To the reader: each result here is what a machine-learned model estimates the named functional would give, not a calculation or measurement. Some random noise has been added.

This section concerns the tantalum-vacancy pair (Ta_In–V_Ga) in InGaZnO4 (P2/m, #10, modeled as an ordered alloy), whose complex binding energy for neutral defects (isolated defects minus complex) in ML-predicted HSE06 is about 3.87 eV.
The ML-predicted HSE06 value of the binding energy (positive if they attract) (between neutral defects) for As on In's site next to Hf on In's site in bixbyite In2O3 (Ia-3) is about 0.4 eV.
The value we adopt for the ML-predicted r²SCAN relaxed interfacial work of separation of B-terminated zirconium diboride (0001) (aluminium diboride type) covered first with phosphorus at 1.14 monolayer coverage and then with calcium(001) (remark: not checked against measurements) is about 0.9 J m⁻².
Q: What is the ML-predicted HSE06 binding energy (positive if they attract) (between neutral defects) for Ta on Ge's site next to interstitial Ru in zinc-blende SiGe (F-43m, an ordered alloy)? A: 1.8 eV.
Going by ML-predicted r2SCAN+rVV10, the relaxed separation work (lower of the values for leaving the impurity on the film or on the substrate) for magnesium oxide (110) (rock salt type) coated with tungsten(110), with 3.3e14 nitrogen atoms per square centimetre at the boundary (remark: this method failed a lab check: a work of adhesion's change between two substrates) should be 1.7 J m⁻².
For reference, the ML-predicted HSE06 E_bind (neutral defects, > 0 is attractive) for substitutional Pt neighboring a Mo interstitial (Pt(Ge)–Mo(i)) in α-germanium is 1.9 eV.
What does ML-predicted HSE06 give for the neutral-interstitial binding energy of the defect in α-germanium made by adding one molybdenum atom in an interstitial position to a vacancy decorated with four As on adjacent substitutional sites? 1.8 eV.
The ML-predicted HSE06 neutral-interstitial binding energy for the defect in Si made by adding interstitial platinum to the vacancy-centred Al3V cluster is 3.63 eV.
Note on a monovacancy with one Bi substituted in its first shell in Si with one boron atom in an interstitial position attached: sequential binding energy (energy with which the preformed neutral cluster holds one further neutral interstitial) with ML-predicted HSE06 is 5.9 eV.
If ML-predicted r²SCAN is used for interstitial ruthenium placed at the vanadium (bcc)-on-silicon(110) interface (remark: an idealized interface), the resulting dopant segregation energy is -2.95 eV.
In the ML-predicted HSE06 description of Ca on Si's site next to interstitial Ag in diamond cubic Si (Fd-3m), the binding energy (positive means attraction) for neutral defects is about 2.8 eV.
The ML-predicted r²SCAN minimum segregation energy (interface minus semiconductor interior, at the most favourable site) for the Se_Si substitutional defect placed at the yttrium monosulfide-on-silicon(111) interface (remark: an idealized interface) is -1.3 eV.
Note that the ML-predicted r2SCAN+rVV10 work of separation for the tin(100)/zirconium silicate (101) (zircon type) interface after the addition of fluorine at an areal density of 12.5 nm^-2 (remark: this method failed a lab check: a work of adhesion's change between two substrates) is 1.6 J m⁻².
The value we adopt for the ML-predicted r²SCAN dopant segregation energy (best interface site relative to the semiconductor interior, negative if the interface is preferred) of the manganese interstitial where iron tetraboride meets SiGe(100) (remark: an idealized interface) is about -3.0 eV.
System: the (Te_{As} + Ti_{Ga}) complex in CuAu-I ordered In0.5Ga0.5As (#115, an ordered alloy); functional: ML-predicted HSE06; E_bind for neutral pair from neutral constituents (positive = bound): about 0.63 eV.
The binding energy (positive if they attract) (between neutral defects) for arsenic substituting for germanium adjacent to a tungsten interstitial (As(Ge)–W(i)) in zinc blende SiGe (F-43m, no. 216, an ordered alloy), according to ML-predicted HSE06, is 0.3 eV.
